AlCeSi2 (P-3m1), (01-11)-oriented surface
functional: ML-r2SCAN meta-GGA
electron work function: 3.8 eV

W2RuIr (Pmma)
functional: ML-r2SCAN meta-GGA
formation energy: -0.1 eV/atom

a-Si0.6Zn0.4O1.6–SiGe interface
functional: ML-r²SCAN with hybrid band edges
remark: a learned potential made the glass; this method failed a lab check
electron barrier height: 1.8 eV

Ca3SiO (Pnma)
functional: ML-r2SCAN meta-GGA
r2SCAN-calculated ε_inf: 13

HfW2/Si (111) stack
functional: ML-r2SCAN meta-GGA
specific interfacial energy: 0.3 J/m2

amorphous As19P23In7Se51
functional: ML-r²SCAN+rVV10
remark: a learned potential made the glass
formation energy E_f: -0.1 eV/atom

Li2SCl6 (P-31m), (0001)-oriented surface
functional: ML-r²SCAN+D4
VBM depth below vacuum: 7.6 eV

Rb5GePb8 (R-3m), (01-12)-oriented surface, from the bulk band edges
functional: ML-r2SCAN meta-GGA
VBM depth below vacuum: 2.4 eV

SrCaSeXe3F11 (P21/c)
functional: ML-HSE06 hybrid DFT
estimated energy band gap: 3.7 eV

Pb (110) [Fm-3m]/InF3 (01-12) [R-3c] interface
functional: ML-r²SCAN+rVV10
remark: this method failed a lab check
W_sep: 0.6 J/m2

non-crystalline B2O3-doped TiO2 (22 mol% B2O3)
functional: ML-r²SCAN+rVV10
remark: a learned potential made the glass
mass per unit volume: 3.3 g cm⁻³

Hf2TiMoN6 (Cmc21)
functional: ML-r2SCAN meta-GGA
isotropic average of the lattice thermal conductivity tensor at 300 K without isotopic disorder (phonon Boltzmann equation, r2SCAN meta-GGA): 6 W m-1 K-1

Ga4KRb3O8 (P212121), (001)-oriented surface
functional: ML-r2SCAN meta-GGA
VBM depth below vacuum: 4.0 eV

non-crystalline Si0.37B0.63 (ρ = 2.172 g/cm³)
functional: ML-r²SCAN+rVV10
remark: a learned potential made the glass
Young's modulus: 159 GPa

Sn2Be2P2O11 (P4mm)
functional: ML-HSE06 hybrid DFT
estimated energy band gap: 4.2 eV

BaMnNF (P4/nmm), (102) surface, from the bulk band edges
functional: ML-r2SCAN meta-GGA
VBM depth below vacuum: 2.4 eV